Provenance: each value below was estimated by a machine-learned model emulating the named method, and none was calculated or measured. Some random noise has been added.

Property: pairwise binding energy; system: the first-neighbour pair formed by Te at a site normally held by Se and Sb on the Zn sublattice in zinc-blende ZnSe (remark: all defects neutral); ML-HSE06 value: 0.9 eV.
The work of separation after relaxation for Au(001) on NiGe(011) (MnP structure) with 3.7 atoms of C per square nanometre trapped beneath the film (remark: this method has passed no lab check, and failed one on pairs that react), according to ML-r2SCAN+rVV10, is 2.4 J/m².
[ML-HSE06] The defect-pair binding energy for the first-neighbour pair formed by Cu occupying one Ge site and a single Cu interstitial in germanium (remark: all defects neutral) is 1.46 eV.
When Ir(001) deposited over an amount of B equivalent to 0.20 ML on Ta2O5(110) (B-type pentoxide structure) (remark: this method failed a lab check: a work of adhesion's change between two substrates) is treated with ML-r2SCAN+rVV10, the interfacial work of separation (both surfaces relaxed, impurity retained by the one that binds it more strongly) is 1.37 J/m².
For a system consisting of the nearest-neighbour pair of substitutional C on the Al site and interstitial Cl in AlN (P63mc) (remark: all defects neutral), the ML-HSE06 pair binding energy is 4.58 eV.
[ML-HSE06] The pair binding strength (energy by which the neutral pair lies below its separate neutral constituents) for one Ru atom in an interstitial position next to interstitial Pt in germanium is 0.9 eV.
[ML-HSE06] The neutral complex binding energy for Cd on a host lattice site in the first coordination shell of a substitutional Se atom in Ge is 2.1 eV.
